Rough figures, taken from calculations and perturbed at random.

Question: For N migration by the vacancy mechanism in Y2O3 (Ia-3, bixbyite, on O's site, paired with a vacancy of O, charge +1), what is the ΔE_m for 3D migration in approximate HSE06? Answer: about 1.31 eV.
With the approximate PBE0 functional, the binding energy of the complex (positive if bound) for (C(O)–Mg(Ga)) (q = +3) from C(O) (q = +4) + Mg(Ga) (q = -1) for C on O's site next to Mg on Ga's site in beta-Ga2O3 (C2/m) (remark: the host may rearrange around C_O–Mg_Ga(+3)) works out to about 0.73 eV.
Turning to Fm-3m NiSi2(110) on Fm-3m VN(100), the approximate r2SCAN+rVV10 work of separation amounts to about 1.2 J/m².
Estimated work of adhesion W_ad for rigid separation for the a-HfSiO4/crystalline Al interface (remark: a learned potential made the glass) (approximate r2SCAN): 1.93 J/m².
Checked the approximate r2SCAN [0 0 1] migration barrier for Co interstitial migration in α-quartz GeO2 (P3_121, no. 152, q = +2, unpaired electrons: 3) and got 0.11 eV.
In the approximate r2SCAN+rVV10 description of SnSe2(0001) (P-3m1) on Rb2PtCl6(111) (Fm-3m), the work of separation is about 0.15 J/m².
This section concerns V(O)–V(O) in rhombohedral perovskite AlLaO3, whose energy of the lowest-lying structure found with net charge +4 and pair distance 4.56 Å, referenced to the closest pair in approximate r2SCAN is 0.01 eV.
Approximate r2SCAN+rVV10 with HSE06 band edges | W(111) (Pm-3n) on top of KTbS2(0001) (R-3m) (remark: this method failed a lab check: a barrier's change between two metals on one substrate; 4f levels left out) | Schottky barrier height for holes | 0.68 eV
We report the approximate HSE06 binding energy of the complex (positive if bound) for neutral defects for N(Ge)–Sb(Ge) in Ge-I as about 1.94 eV.
Turning to P4/mmm TiAlN2(110) [rock salt (100)] on P4/mcc TaTe4(100), the approximate r2SCAN+rVV10 work of separation amounts to 0.98 J/m².
For Au interstitial migration in bixbyite Sc2O3 (Ia-3, no. 206, q = +1), we find the approximate r2SCAN ΔE_m for 3D migration to be about 1.48 eV.
Approximate r2SCAN puts the E(As site, bulk AlAs) − E(main interface site) for Sb in place of As at the interface of AlAs on GaAs(001) (1.56×10¹⁴ per cm²) at about 0.3 eV.
Method: approximate r2SCAN+rVV10 with HSE06 band edges; property: conduction band offset E_c(Sb2Te3) − E_c(WSSe); structure: a Sb2Te3/WSSe van der Waals heterostructure; value: about -1.37 eV.
In the approximate r2SCAN+rVV10 with HSE06 band edges description of the TlSbTe2(01-12) (R-3m)/MoO3(100) (Pnma) interface, the conduction band offset E_c(TlSbTe2) − E_c(MoO3) is -0.2 eV.
Entry for the Si0.5Ge0.5/Ge(001) interface (remark: the alloy is an ordered stand-in): approximate r2SCAN valence band offset E_v(Si0.5Ge0.5) − E_v(Ge) = 0.0 eV.
The value we adopt for the approximate HSE06 migration barrier within the (0 0 1) plane of Ga interstitial migration in wurtzite BeO (P6_3mc, no. 186, q = +3) is 2.26 eV.
